Estimated by a model fitted to DFT

bixbyite In2O3, nearest-neighbour configuration of one Sn atom in place of a host In atom and one La atom in place of a host In atom | surrogate HSE06 | equilibrium binding energy at the host's own trapped hole's level: -0.14 eV
4H-SiC, Co_i-F_i complex | estimated HSE06 | binding energy of the -1 complex: 0.54 eV
bixbyite Y2O3, Cd_Y-Ga_Y complex | ML-predicted HSE06 | binding energy (positive if they attract) (Cd_Y(0) + Ga_Y(0) → Cd_Y–Ga_Y(0)): 0.52 eV
HfZrO4 (Pc), Re_Hf substitutional defect next to one La atom in place of a host Zr atom, an ordered alloy | ML-HSE06 | stabilization energy of the pair in La_Zr(-1) + Re_Hf(0) → La_Zr–Re_Hf(-1): 0.21 eV
baddeleyite-type HfO2, Si substituting for O in the first coordination shell of one Re atom in place of a host Hf atom | ML-HSE06 | complex binding energy, Re_Hf(+1) + Si_O(-2) → Re_Hf–Si_O(-1): 2.14 eV
wurtzite GaN, tungsten atom occupying a gallium site paired with a nitrogen vacancy | ML-HSE06 | binding energy (positive if they attract) (W_Ga(0) + v_N(-1) → W_Ga–v_N(-1)): 2.42 eV
monoclinic ZrO2 (P21/c), Ag replacing a Zr atom paired with Ge substituting for Zr | estimated HSE06 | binding energy (positive if they attract) (Ag_Zr(-1) + Ge_Zr(0) → Ag_Zr–Ge_Zr(-1)): 0.69 eV
α-quartz SiO2, one Cu atom in an interstitial position with the I-on-O substitution as its nearest neighbour | ML-estimated HSE06 | binding energy (positive if they attract) (I_O(+1) + Cu_i(+1) → I_O–Cu_i(+2)): -0.64 eV